Machine-learning estimates, not calculations

1. P63/mmc Sr(10-10) on Fm-3m SrF2(111): surrogate r2SCAN+rVV10 (remark: this method failed a lab check: work of separation) work of separation 0.5 J/m²
2. Sn(100) on YB-terminated YB$_2$(11$\bar{2}$1): surrogate r2SCAN+rVV10 (remark: this method has passed no lab check, and failed one on pairs that react) work of separation 1.66 J/m²
3. P-3m1 HfTe2(0001) on P6/mmm LaZn5(10-10): surrogate r2SCAN+rVV10 work of separation 1.14 J/m²
4. Ta$_3$S$_2$(010) (Aem2)/BaS(100) (Fm$\bar{3}$m): surrogate r2SCAN+rVV10 (remark: this method failed a lab check: work of separation) work of separation 0.41 J/m²
5. Fm-3m La(111) on Pm-3m ScPd3(111): surrogate r2SCAN+rVV10 work of separation 2.95 J/m²
6. Cmcm TaB(010) on Fm-3m Cu(111): surrogate r2SCAN+rVV10 work of separation 4.17 J/m²
7. SrSn(001) (Cmcm)/CuSbS$_2$(001) (Pnma): surrogate r2SCAN+rVV10 (remark: this method failed a lab check: work of separation) work of separation 1.04 J/m²
8. Im-3m Li(110) on I4/mcm CuAl2(211): surrogate r2SCAN+rVV10 work of separation 1.87 J/m²
9. P63/mmc VP(10-10) on Pnma Cr3C(010): surrogate r2SCAN+rVV10 work of separation 4.64 J/m²
10. tetragonal AlInAs2(100) [zincblende (110)]/rhombohedral RbLaS2(10-14): surrogate r2SCAN+rVV10 work of separation 0.66 J/m²
11. Im-3m Mo(111) on Fd-3m TiW(100) [bcc (100)]: surrogate r2SCAN+rVV10 work of separation 4.8 J/m²
12. P-3m1 Sc2C(01-11) on Pnnm CaBr2(010): surrogate r2SCAN+rVV10 (remark: this method failed a lab check: work of separation) work of separation 0.53 J/m²
13. Cmcm TiSi2(021) on Fm-3m Ir(100): surrogate r2SCAN+rVV10 work of separation 4.99 J/m²
14. Zr(0001) (P6$_3$/mmc)/LaPd$_3$(100) (Pm$\bar{3}$m): surrogate r2SCAN+rVV10 work of separation 4.24 J/m²
15. NaI(100) (Fm$\bar{3}$m)/NaYS$_2$(10$\bar{1}$4) (R$\bar{3}$m): surrogate r2SCAN+rVV10 work of separation 0.27 J/m²
16. SrZn$_2$As$_2$(0001) (P$\bar{3}$m1)/MoS$_2$(0001) (R3m): surrogate r2SCAN+rVV10 work of separation 0.36 J/m²